# Predictions of a model fitted to DFT for materials that may not exist

[ML-r²SCAN] PdAuNiSc (space group F-43m, cubic): reflectivity for light of wavelength 450 nm = 49.2 %
[ML-r²SCAN] Zn5Pt5La2 (space group Pmmm, orthorhombic): reflectivity for light of wavelength 450 nm = 44.7 %
[ML-r²SCAN] NiBa4 (space group Pm-3m, cubic): reflectivity for light of wavelength 450 nm = 51.9 %
[ML-r²SCAN] ZnMn7C2 (space group C2/m, monoclinic): reflectivity for light of wavelength 450 nm = 47.6 %
[ML-r²SCAN] Y2AsN (space group R3m): reflectivity for light of wavelength 450 nm = 31.3 %
[ML-r²SCAN] Zn2Ce2GeH (space group P4/nmm, tetragonal): reflectivity for light of wavelength 450 nm = 49.0 %
[ML-r²SCAN] SnRhHf (space group P-62m, hexagonal): reflectivity for light of wavelength 450 nm = 50.1 %
[ML-r²SCAN] Sn2Pt5 (space group R-3m, rhombohedral): reflectivity for light of wavelength 450 nm = 52.9 %